# Values estimated by a neural network

At the ML-r²SCAN+rVV10 level, an Al(111) [Fm-3m]/Np(001) [Pnma] stack shows a shortest nearest-neighbour distance across the interface of 2.75 Å.
According to ML-r²SCAN+rVV10, a BaCu₄S₃(011) [Cmcm]/GdScO₃(001) [Pnma] stack has a shortest nearest-neighbour distance across the interface of 1.95 Å.
According to ML-r²SCAN+rVV10, a Pt₂B(0001) [P6₃/mmc]/BaSrTi₂O₆(110) [I4mm] [perovskite (100)] stack has a shortest nearest-neighbour distance across the interface of 2.17 Å.
According to ML-r²SCAN+rVV10, a Nb₃Sn(111) [Pm-3n]/Ba₄Ta₂O₉(0001) [P6₃/m] stack has a shortest nearest-neighbour distance across the interface of 2.06 Å.